Estimated by a model fitted to DFT

SrGa4O7(100) on PbO(100) was studied in estimated r2SCAN+rVV10, where its interface separation energy equals 0.61 J m-2.

Within estimated r2SCAN+rVV10, Cu(111) on RbIO3(11-20) (remark: this method failed a lab check: work of separation) is found to have an interface separation energy of 0.79 J m-2.

Within estimated r2SCAN+rVV10, TmTl(110) on TaSi2(0001) is found to have an interface separation energy of 2.62 J m-2.

Within estimated r2SCAN+rVV10, MoSi2(110) on Ag3AsS4(010) (remark: this method failed a lab check: work of separation) is found to have an interface separation energy of 1.52 J m-2.

TbAsO4(100) on InSe(0001) (P6_3/mmc) was studied in estimated r2SCAN+rVV10, where its interface separation energy equals 0.27 J m-2.

Pnma Ni2Ge(100) on Fd-3m LaNi2(100) was studied in estimated r2SCAN+rVV10, where its interface separation energy equals 3.04 J m-2.

Within estimated r2SCAN+rVV10, Ti3AlC(110) on AlSb(110) (remark: this method failed a lab check: work of separation) is found to have an interface separation energy of 3.14 J m-2.

Within estimated r2SCAN+rVV10, NbTe4(111) on BaSiO3(001) (remark: this method failed a lab check: work of separation) is found to have an interface separation energy of 0.31 J m-2.

Within estimated r2SCAN+rVV10, Pt6Si5(001) on Cu2GeTe3(101) is found to have an interface separation energy of 1.78 J m-2.

HfN(100) on Ba2ZnN2(001) was studied in estimated r2SCAN+rVV10 (remark: this method failed a lab check: work of separation), where its interface separation energy equals 1.39 J m-2.

R3m NiS(10-11) on Pm-3m NbIr3(110) was studied in estimated r2SCAN+rVV10, where its interface separation energy equals 3.02 J m-2.

Within estimated r2SCAN+rVV10, CuSe2(010) on Cu6Sn5(100) is found to have an interface separation energy of 0.86 J m-2.

Ni2Ge(101) on PbI2(0001) was studied in estimated r2SCAN+rVV10 (remark: this method failed a lab check: work of separation), where its interface separation energy equals 0.45 J m-2.

Within estimated r2SCAN+rVV10, AuZn(111) on YRh2(111) is found to have an interface separation energy of 3.2 J m-2.

Within estimated r2SCAN+rVV10, AuSn(10-11) on Zr(0001) is found to have an interface separation energy of 2.96 J m-2.

NiMnSb(111) on Pt(111) was studied in estimated r2SCAN+rVV10, where its interface separation energy equals 4.43 J m-2.

Pmmn Ag3Sn(100) on R-3m PdCoO2(0001) was studied in estimated r2SCAN+rVV10, where its interface separation energy equals 3.41 J m-2.

Ru(10-11) on Ta5Ge3(101) was studied in estimated r2SCAN+rVV10, where its interface separation energy equals 5.35 J m-2.

Within estimated r2SCAN+rVV10, TaB(010) on TaP(101) is found to have an interface separation energy of 4.54 J m-2.

Within estimated r2SCAN+rVV10, Nb2AlC(10-10) on FePt(001) is found to have an interface separation energy of 2.95 J m-2.

Within estimated r2SCAN+rVV10, ZnWO4(110) on RbAgO(110) is found to have an interface separation energy of 0.8 J m-2.

Within estimated r2SCAN+rVV10, rhombohedral Ga2O3(01-12) on Rh2O3(100) is found to have an interface separation energy of 3.42 J m-2.

fcc Co(111) on InTe(111) was studied in estimated r2SCAN+rVV10, where its interface separation energy equals 1.78 J m-2.

Within estimated r2SCAN+rVV10, Mo2N(101) on Ti(0001) is found to have an interface separation energy of 5.06 J m-2.